Calculated results with some random noise added

* diamond-cubic Ge (Fd-3m), 1NN complex of the Sb-on-Ge substitution with the O interstitial: approximate HSE06 binding energy (positive if they attract) (Sb_Ge(+1) + O_i(0) → Sb_Ge–O_i(+1)) 0 eV
* m-HfO2, one Sn atom in place of a host Hf atom directly beside a single Al atom replacing Hf: approximate HSE06 binding energy in the neutral charge state 0.16 eV
* MgO (Fm-3m), first-neighbour pair formed by substitutional Ti on the Mg site and one Ga atom in place of a host Mg atom: approximate HSE06 binding energy (positive if they attract) (Fermi level at the valence band's top) -0.82 eV
* BN, diffusing Cr interstitials [0], hexagonal: approximate r2SCAN (remark: At the highest saddle the closed shell isn't the lowest electronic state; If the spin changes on the way, to 4 unpaired electrons, the barrier in r2SCAN could be as low as 0.35 eV; If the spin changes on the way, to 4 unpaired electrons, the barrier in HSE06 could be as low as 0.19 eV; If the spin changes on the way, to 2 unpaired electrons, the barrier in r2SCAN in the smaller cell could be as low as 1.31 eV) long-range migration barrier (within the (0 0 1) plane) 2.66 eV
* wurtzite AlN, nearest-neighbor pair of an extra, interstitial hydrogen atom and substitutional scandium on the aluminum sublattice: approximate HSE06 complex binding energy, Sc_Al(0) + H_i(-1) → Sc_Al–H_i(-1) 0.25 eV
* 2H-WSe2, interstitial H next to interstitial H: approximate HSE06 binding energy (positive if they attract) (H_i(0) + H_i(0) → H_i–H_i(0)) 2.01 eV
* cubic Y2O3 (Ia-3), Zr on Y's site next to a vacancy of Y: approximate HSE06 fixed-charge binding energy (q = -2) 1.16 eV
* bixbyite In2O3, substitutional F on the O site in the first coordination shell of the F interstitial: approximate HSE06 (remark: F_i can rearrange into a lower defect) binding energy when E_F lies at the conduction band's bottom 1.15 eV